Estimates for ideal, clean interfaces

Task: estimate the ML-r2SCAN+rVV10 result for P42/mnm IrO2(110) on Pna21 MgSiN2(100) (remark: this method failed a lab check: work of separation).
Answer: ideal work of separation 2.57 J/m²